# Estimates from a network trained on simulations (not calculations)

crystal & symmetry & method & n(0) \\
\hline
orthorhombic K$_{2}$PrBr$_{5}$ & #62 & ML-r2SCAN+rVV10 shifted to the HSE06 gap & 1.83 \\
orthorhombic Ba$_{3}$MnNi$_{2}$F$_{13}$ & #38 & ML-r2SCAN+rVV10 shifted to the HSE06 gap & 1.579 \\